Estimated by a model fitted to DFT

Within ML-estimated HSE06 hybrid DFT, diffusion of Si-site Nb via Si vacancies in C1 Si1 (P63mc, #186) (4H, singly positive) is found to have a migration barrier of 6.19 eV.